The following values are all machine-learning estimates of the named functional's results, rather than calculations or measurements. Some random noise has been added.

The ML-predicted r2SCAN+rVV10 value of the film-substrate work of separation (including relaxation, with the impurity remaining on the surface where it is more stable) for an interface holding a sheet density of 1.2e15 S atoms per cm² between Au (111) and CrB-type VB (101) (remark: this method has passed no lab check, and failed one on pairs that react) is 0.5 J m-2.
The ML-predicted r2SCAN result for the segregation energy per dopant atom of the H_i defect placed at the PtGa$_{2}$-on-Ge (111) interface (remark: an idealized interface) is -1.52 eV.
Note on a vacancy with two In on neighbouring lattice sites in diamond cubic Si (Fd-3m) with the C interstitial attached: attachment energy (one extra neutral interstitial joining a neutral cluster, positive if bound) with ML-predicted HSE06 is 4.4 eV.
The predicted bulk-to-interface transfer energy (dopant energy at the best interface site minus that in the semiconductor) for the W interstitial in the interfacial region of Mo$_{3}$Si (A15)/SiGe (110) (remark: an idealized interface), using ML-predicted r2SCAN, is -2.0 eV.
If you need the dopant segregation energy (best interface site relative to the semiconductor interior, negative if the interface is preferred) for Sn at a site normally held by Si placed at the amorphous Ta$_{0.9}$Nb$_{0.1}$O$_{2.5}$-on-Si (100) interface (remark: an idealized interface; a learned potential made the glass), ML-predicted r2SCAN gives about -0.1 eV.
Modelling the Ru_Mo–H_S complex in 2H-molybdenum disulfide (P6₃/mmc, #194) with ML-predicted HSE06, one finds that the pairing energy for neutral defects (isolated defects minus complex) is 1.3 eV.
The ML-predicted r2SCAN functional places the relaxed work of separation (cost per unit area of detaching the film, with the impurity on the more favourable face) for the In (101)/B-terminated aluminium diboride-type MgB$_{2}$ (0001) interface after the addition of 1.2e15 Mn atoms per square centimetre (remark: not checked against measurements) at 2.6 J m-2.
The binding energy (positive if they attract) (between neutral defects) obtained with ML-predicted HSE06 for N on O's site next to N on O's site in MgO (Fm-3m) is about -0.31 eV.
For the (V$_{\mathrm{P}}$ + Ta$_{\mathrm{In}}$) complex in zinc-blende indium phosphide, the binding energy of the complex for neutral pair from neutral constituents (positive means attraction) at the ML-predicted HSE06 level of theory is 0.67 eV.
Based on ML-predicted HSE06, the total binding energy for a vacancy whose nearest neighbours include two S and two Mg in diamond cubic Si (Fd-3m) (remark: all defects neutral) is estimated at 8.3 eV.
The ML-predicted HSE06 pair binding energy for neutral defects (positive = bound) for vanadium at a substitutional site paired with B at a substitutional site in Si (elemental silicon) is 1.4 eV.
Note that the ML-predicted HSE06 attachment energy (one extra neutral interstitial joining a neutral cluster, positive if bound) for Na at an interstitial site bound to a monovacancy with three C substituted in its first shell in germanium is 3.6 eV.
ML-predicted r2SCAN predicts the interface segregation energy for the N interstitial at the interface that Ge (110) forms with Ru (remark: an idealized interface) to be about -1.69 eV.
In the ML-predicted r2SCAN+rVV10 description of an interface holding Cl at a coverage of 3/4 ML between CuPd (110) and rock salt-type VN (001) (remark: this method has passed no lab check, and failed one on pairs that react), the work of separation (relaxed separated slabs minus the joined interface, per unit area, with the impurity on its preferred side) is about 1.19 J m-2.
In this work, the work of separation for Ag (111) on fluorite-type NiSi$_{2}$ (111) with S at 0.57 monolayer coverage between them (remark: not checked against measurements) at the ML-predicted r2SCAN level is 0.4 J m-2.
